Machine-learning estimates, not calculations

P-3m1 Sc2C(0001) on P-3m1 Ba5Ta4O15(0001)
functional: surrogate r2SCAN+rVV10
remark: this method failed a lab check: work of separation
work of separation: 1.45 J m⁻²

tetragonal Ir3Si (110) grown on orthorhombic titanium monosilicide (001)
functional: surrogate r2SCAN+rVV10
work of separation: 5 J m⁻²

strontium (001) on top of Al-ended aluminum diboride (0001) (aluminium diboride structure)
functional: surrogate r2SCAN+rVV10
remark: this method has passed no lab check, and failed one on pairs that react
work of separation: 1.41 J m⁻²

trigonal silver subfluoride (01-11) grown on hexagonal cobalt (0001)
functional: surrogate r2SCAN+rVV10
work of separation: 1.98 J m⁻²

I4/m Ta4N5(100) on I4/mcm Co2B(110)
functional: surrogate r2SCAN+rVV10
work of separation: 4.35 J m⁻²

bcc cesium (100) grown on antifluorite sodium telluride (111)
functional: surrogate r2SCAN+rVV10
remark: this method failed a lab check: work of separation
work of separation: 0.24 J m⁻²

orthorhombic perovskite potassium niobate (100) grown on orthorhombic palladium diselenide (001)
functional: surrogate r2SCAN+rVV10
work of separation: 0.35 J m⁻²

P63/mmc Ti2InN(0001) on R-3m RbHoS2(0001)
functional: surrogate r2SCAN+rVV10
remark: this method failed a lab check: work of separation
work of separation: 0.41 J m⁻²

face-centered cubic silver (111) grown on rhombohedral CaMgC2O6 (10-14)
functional: surrogate r2SCAN+rVV10
remark: this method failed a lab check: work of separation
work of separation: 0.47 J m⁻²

hexagonal technetium (0001) grown on tetragonal yttrium disilicide (101)
functional: surrogate r2SCAN+rVV10
work of separation: 3.75 J m⁻²

titanium (0001) on top of B-ended niobium diboride (0001) (aluminium diboride structure)
functional: surrogate r2SCAN+rVV10
remark: this method has passed no lab check, and failed one on pairs that react
work of separation: 7.16 J m⁻²

cubic LaZn (100) grown on tetragonal Ba2Nb5O9 (001)
functional: surrogate r2SCAN+rVV10
work of separation: 2.23 J m⁻²